{"formula": "Ca(001)/corundum-type In2O3(01−12) interface", "xc": "ML-r²SCAN+rVV10", "remark": "this method failed a lab check", "ideal work of separation [J/m²]": 2.9}
{"formula": "Ca(001)/SrF2(111) interface", "xc": "ML-r²SCAN+rVV10", "remark": "this method failed a lab check", "ideal work of separation [J/m²]": 0.4}